Estimated by a model fitted to DFT

formula & method & remark & work of separation [J/m²] \\
\hline
NbGe2 (0001) [P6_222]/CaMg2As2 (0001) [P-3m1] & surrogate r2SCAN+rVV10 & this method failed a lab check: work of separation & 1.22 \\
ZrO2 (001) [P4_2/nmc]/Ca2Sn (001) [Pnma] & surrogate r2SCAN+rVV10 & - & 1.29 \\
HoTe (100) [Fm-3m]/Rh (111) [Fm-3m] & surrogate r2SCAN+rVV10 & - & 2.85 \\
BaNiF6 (10-10) [R-3m]/MgTe2 (100) [Pa-3] & surrogate r2SCAN+rVV10 & - & 0.99 \\
La2Zr2O7 (110) [Fd-3m]/LaAlO3 (11-20) [R-3c] & surrogate r2SCAN+rVV10 & - & 1.15 \\
YSi (010) [Cmcm]/PtTe (0001) [R-3m] & surrogate r2SCAN+rVV10 & - & 1.51 \\
ErSb (100) [Fm-3m]/CaTi2O4 (010) [Cmcm] & surrogate r2SCAN+rVV10 & - & 1.49 \\
PrBr3 (10-10) [P6_3/m]/BaO2H2 (001) [P2_1/c] & surrogate r2SCAN+rVV10 & - & 0.42 \\
Pb (111) bonded to YAlO3 (100) & surrogate r2SCAN+rVV10 & this method failed a lab check: a work of adhesion's change between two substrates & 0.6 \\
Ti5Al2C3 (0001) [R-3m]/WP2 (010) [Cmc2_1] & surrogate r2SCAN+rVV10 & - & 3.63 \\
Pd (110) [Fm-3m]/YSi2 (11-20) [P6/mmm] & surrogate r2SCAN+rVV10 & - & 3.86 \\
C (0001) [P6_3/mmc]/Cu2HgGeS4 (110) [I-42m] & surrogate r2SCAN+rVV10 & this method failed a lab check: work of separation & 0.25 \\